Estimates for ideal, clean interfaces

We ran estimated r2SCAN+rVV10 on tetragonal Sr2Nb5O9(001)/cubic LaPd3(100) and found that its work of separation is 2.64 J/m2.
When P-31m Ta2N(10-10) on P-31m PbSb2O6(10-11) is calculated with estimated r2SCAN+rVV10 (remark: this method failed a lab check: work of separation), the work of separation is 3.44 J/m2.